compound; space group; theory; remark; result
GaCa2Ta; No. 71; ML-r2SCAN meta-GGA; -; absorption of a small sphere in water (700 to 1350 nm) 6.40 μm²/μm³
Ca (111) in contact with anti-anatase-structured Mo2N (101); -; ML-r²SCAN+rVV10; this method failed a lab check; work of adhesion (at most twice the metal's surface energy) 1.12 J/m²
Ti4NH3; R-3m; ML-r2SCAN meta-GGA; -; daylight through a 10 nm film 25.1 %
GaMgGeN3; No. 9; ML-r2SCAN meta-GGA; -; volume 11.7 Å³/atom
SnCs4O4; No. 2; ML-r2SCAN meta-GGA; -; highest polar longitudinal frequency 623 cm-1
Cu3NbO2S2; Cmm2; ML-r2SCAN meta-GGA; -; distance to the next valence band 0.038 eV
LaY4PS2; No. 10; ML-r²SCAN+rVV10; -; reflectance (450 nm) 29.5 %
Zn2Sn2Y; No. 139; ML-r2SCAN meta-GGA; -; resistivity times mean free path 15.6 ×10⁻¹⁶ Ω m²
GaRuNi2Sc4; No. 166; ML-r2SCAN meta-GGA; -; elastic constant (C44) 52.5 GPa
Mo2SrO7; No. 40; ML-r2SCAN meta-GGA; -; estimated least direct gap 3.47 eV
Ga8As7P; No. 136; ML-r2SCAN meta-GGA; -; gap slope with pressure 79 meV/GPa
AlIr3FeLi; No. 156; ML-r2SCAN meta-GGA; -; interband ε2 (0.75 eV) 34.3